{"formula": "BiSbSiO6", "sg": "P312", "case": "interstitial O", "xc": "ML-r2SCAN with HSE06 band edges", "remark": "further charges may be stable", "(1+/0) level relative to the valence band maximum [eV]": 0.5}
{"formula": "ordered Zn₀.₅Cd₁.₅NiTeO₆", "sg": "Immm", "xc": "ML-r2SCAN+U", "remark": "without LO-TO splitting", "maximum zone-center phonon frequency (no LO-TO splitting) [cm⁻¹]": 742}
{"formula": "Si₁₋ₓGeₓ (x = 0.25)/Si₀.₆₅₆₂₅Ge₀.₂₈₁₂₅Sn₀.₀₆₂₅ heterojunction, pseudomorphic on Ge(001)", "xc": "ML-HSE06 with spin–orbit coupling", "remark": "this method failed a lab check", "VBO (Si₀.₇₅Ge₀.₂₅ − Si₀.₆₅₆₂₅Ge₀.₂₈₁₂₅Sn₀.₀₆₂₅) [eV]": -0.1}
{"formula": "TcYN₂", "sg": "P4₁22", "xc": "ML-r2SCAN", "E_f [eV/atom]": -1.0}
{"formula": "Ti₃Y₇N₇", "sg": "P6̄2c", "xc": "ML-r2SCAN", "predicted band gap [eV]": 0.0}
{"formula": "PdAs₂ on top of 6H-SiC(0001)", "xc": "ML-r2SCAN with HSE06 band edges", "remark": "this method failed a lab check", "Schottky barrier Φn [eV]": 1.0}
{"formula": "GaAg₂Ca₄", "sg": "P6₃/m", "xc": "ML-r2SCAN", "predicted band gap [eV]": 0.0}
{"formula": "Co₂NiTe₆", "sg": "P3̄1m", "xc": "ML-r2SCAN+rVV10", "incompressibility [GPa]": 55}
{"formula": "AgNa₆I₈", "sg": "Fm3̄m", "xc": "ML-r2SCAN+rVV10", "Drude plasma energy ħΩ_p [eV]": 1.2}
{"formula": "rock-salt CrC", "xc": "ML-r2SCAN", "room-temperature resistivity [uOhm cm]": 29}
{"formula": "RhIrMg₁₃Sr₃", "sg": "Pmmm", "xc": "ML-r2SCAN", "average linear thermal expansion coefficient at room temperature [ppm/K]": 17}
{"formula": "Mg2In2Te5", "sg": "C2", "case": "(201) surface", "xc": "an ML model of the study of adsorption in HSE06+D4 (starting from r2SCAN's structures)", "adsorption energy ΔE_F calculated with HSE06+D4 [eV]": -0.2}